Estimates for ideal, clean interfaces

film of orthorhombic LaRh(111) on rock-salt ThSe(100) by ML-r2SCAN+rVV10 => work per unit area to separate the interface into two free surfaces 1.6 J/m²
film of hexagonal Co(0001) on palmierite-type Ba3V2O8(0001) by ML-r2SCAN+rVV10 (remark: this method failed a lab check: work of separation) => work per unit area to separate the interface into two free surfaces 0.4 J/m²
Pm-3m HfRu(111) on I4/mmm In(101) by ML-r2SCAN+rVV10 => work per unit area to separate the interface into two free surfaces 3.4 J/m²
P63/mmc Re(10-10) on P63/mmc Tm(0001) by ML-r2SCAN+rVV10 => work per unit area to separate the interface into two free surfaces 4.1 J/m²
Fm-3m Ca(100) on P-3m1 CaI2(0001) by ML-r2SCAN+rVV10 (remark: this method failed a lab check: work of separation) => work per unit area to separate the interface into two free surfaces 0.2 J/m²
film of 413 MAX phase AlTi4N3(0001) on cubic LaMg(100) by ML-r2SCAN+rVV10 => work per unit area to separate the interface into two free surfaces 2.4 J/m²
film of B27-TiB(101) on orthorhombic CaAg(111) by ML-r2SCAN+rVV10 => work per unit area to separate the interface into two free surfaces 2.3 J/m²
film of Na(110) on MoSi2(110) (molybdenum disilicide structure) by ML-r2SCAN+rVV10 (remark: this method has passed no lab check, and failed one on pairs that react) => reversible work per unit area to separate the interface into two free surfaces 1.2 J/m²
film of hexagonal TiB2(10-12) on hexagonal YCu5(10-10) by ML-r2SCAN+rVV10 => work per unit area to separate the interface into two free surfaces 3.2 J/m²
film of hexagonal NbN(10-10) on B27-TiB(001) by ML-r2SCAN+rVV10 => work per unit area to separate the interface into two free surfaces 3.1 J/m²
film of trigonal TiTe2(0001) on orthorhombic PdSi(101) by ML-r2SCAN+rVV10 => work per unit area to separate the interface into two free surfaces 0.9 J/m²
film of orthorhombic FeB(110) on cubic PbS(100) by ML-r2SCAN+rVV10 (remark: this method failed a lab check: work of separation) => work per unit area to separate the interface into two free surfaces 1.2 J/m²
film of Mo(110) on B-terminated MoB2(0001) (rhombohedral MoB2 structure) by ML-r2SCAN+rVV10 (remark: this method has passed no lab check, and failed one on pairs that react) => reversible work per unit area to separate the interface into two free surfaces 4.8 J/m²
P21/m Ta2Se3(10-1) on Pbca HfO2(001) by ML-r2SCAN+rVV10 (remark: this method failed a lab check: work of separation) => work per unit area to separate the interface into two free surfaces 0.4 J/m²
Cmcm Nb2B3(010) on Fm-3m Pt(100) by ML-r2SCAN+rVV10 => work per unit area to separate the interface into two free surfaces 5.5 J/m²
Fm-3m ScSb(100) on P-62m Yb3Si5(10-11) by ML-r2SCAN+rVV10 => work per unit area to separate the interface into two free surfaces 1 J/m²